Machine-learning estimates, not calculations

ML-predicted r2SCAN+rVV10 predicts that a film of orthorhombic Nb$_{3}$B$_{4}$(001) on tetragonal HgCdTe$_{2}$(001) [zincblende (100)] (remark: this method failed a lab check: work of separation) has a separation work of 2.2 J m⁻².
ML-predicted r2SCAN+rVV10 predicts that a film of trigonal MgBe$_{2}$N$_{2}$(10$\bar{1}$1) on tetragonal Ba$_{2}$PbO$_{4}$(110) has a separation work of 1.09 J m⁻².
ML-predicted r2SCAN+rVV10 gives a film of cubic LaPt$_{2}$(110) on cubic TiW(110) [bcc (110)] a separation work of 3.84 J m⁻².
ML-predicted r2SCAN+rVV10 predicts that a film of hexagonal Mg(10$\bar{1}$0) on CsCl-type HoHg(100) has a separation work of 1.78 J m⁻².
ML-predicted r2SCAN+rVV10 gives a film of hexagonal ZrB$_{2}$(0001) on α-Ti$_{3}$AlC$_{2}$(0001) a separation work of 8.59 J m⁻².
ML-predicted r2SCAN+rVV10 gives a film of cubic LiBr(100) on hexagonal Si$_{3}$N$_{4}$(10$\bar{1}$0) a separation work of 1.2 J m⁻².
ML-predicted r2SCAN+rVV10 predicts that a film of cubic Pd$_{16}$S$_{7}$(110) on NaCl-type ThGe(100) has a separation work of 2.77 J m⁻².
ML-predicted r2SCAN+rVV10 predicts that the tetragonal NbAs (101)/cubic Tl2PtCl6 (111) interface (remark: this method failed a lab check: work of separation) has a separation work of 1.07 J m⁻².
ML-predicted r2SCAN+rVV10 predicts that a film of hexagonal Cd(10$\bar{1}$0) on cubic Ba$_{2}$MgWO$_{6}$(100) (remark: this method failed a lab check: work of separation) has a separation work of 0.8 J m⁻².
ML-predicted r2SCAN+rVV10 predicts that a film of hexagonal WN(10$\bar{1}$2) on rhombohedral Zr$_{3}$O(0001) has a separation work of 4.52 J m⁻².
ML-predicted r2SCAN+rVV10 predicts that a film of fcc Pd(100) on orthorhombic SrSn(001) has a separation work of 2.65 J m⁻².
ML-predicted r2SCAN+rVV10 predicts that a film of MAX-phase Zr$_{2}$InN(0001) on cubic DyH$_{2}$(111) has a separation work of 2.27 J m⁻².